# Approximate values from a learned model for known or invented materials (not first-principles results)

With ML-r²SCAN, we obtain for Ni3Al deposited on Ge(001) an interface energy of 0.84 J/m².